Surrogate-model predictions for known or invented materials (not simulated directly):

Q: What does ML-r2SCAN give for a (100)-oriented surface of LaRuFe2Al7 intermetallic [No. 55]?
A: The electron work function is 3.9 eV.

Q: What does ML-r2SCAN give for a (11-20)-oriented surface of MoMn5 intermetallic [No. 167]?
A: The electron work function is 4.1 eV.